Approximate values from a learned model for materials that may not exist:

With ML-DFT (PBEsol), we obtain for Tb16FeP15 [Im-3m] a formation energy of -1.5 eV per atom. With ML-r2SCAN meta-GGA, we obtain for amorphous aluminum silicon yttrium titanium oxide (Si/(Al+Si+Y+Ti) = 0.23, Y/(Al+Si+Y+Ti) = 0.15, Ti/(Al+Si+Y+Ti) = 0.03) (remark: a learned potential made the glass) a predicted gap with tail states of 3.6 eV. With ML-r²SCAN+rVV10, we obtain for Cmcm NiB(010) on Fm-3m ZrN(100) (remark: this method failed a lab check) a work of separation of 2.4 J/m². With ML-r²SCAN+rVV10, we obtain for a P-3m1 Ta2C(0001)/R-3c GaF3(0001) junction, lattice match 2 (remark: this method failed a lab check) a work of separation of 2.9 J/m².